Estimates, from a fitted model

For each compound: ML-estimated Young's modulus [GPa]; ML-estimated Debye temperature Θ_D [K]; ML-estimated ΔH_f [eV atom⁻¹]; ML-estimated shear modulus [GPa]
OsMg0.2Tl0.8: 140 210 0.30 53
Mn0.4Co0.6Zn: 148 370 -0.12 56
Ti3AlCBr: 194 500 -0.9 79
Zr0.97Pb0.03O2: 232 560 -3.7 90
Ti3Si0.39Sn0.61C2: 293 670 -0.9 120
MgTiNi2S2: 146 410 -1.0 56
Nb0.8439Ta0.0261B2: 533 840 -0.72 220
K3Ba9B3N10: 41.6 210 -0.9 16
Hf2SnC0.6O0.4: 189 280 -1.2 74
Ti0.4Zr0.6B2: 539 1000 -1.1 240
SiMoO: 326 590 -1.3 130
KCdSbSe3: 28.5 150 -0.70 11
Sm0.9Ho0.1: 50 160 -0.06 20
InAl3N: 121 380 -0.34 49